- tetragonal Sr2Co3O6(O2) (I-42m), (100) face: ML-r2SCAN E_surf 0.8 J m-2
- bilayer Pt2PSe2: ML-r2SCAN+rVV10 (remark: this method failed a lab check) energy per unit area required to separate the layers 0.41 J m-2
- orthorhombic K3RbZrRe2O12 (Pmn2_1): ML-r2SCAN modulus of elasticity in shear 16 GPa
- LiMg2GaTe4 (I-42m), (101) surface: ML-r2SCAN+rVV10 E_surf 0.5 J m-2
- amorphous La46Ta30Cu24 oxynitride with 48% N: ML-r2SCAN with HSE06's shift (remark: a learned potential made the glass; this method failed a lab check) estimated Tauc gap energy ET 3.1 eV
- trigonal AcScRuO6(0001) surface (P312): ML-r2SCAN workfunction 4.5 eV
- tetragonal In14GaSn(101) surface (P4/mmm): ML-RPBE N adsorption energy (RPBE) 1.2 eV
- orthorhombic Mo3CoP4(210) surface (Pmn2_1): an ML model of the study of adsorption in HSE06+D4 (starting from r2SCAN's structures) adsorption energy ΔE_O calculated with HSE06+D4 -0.6 eV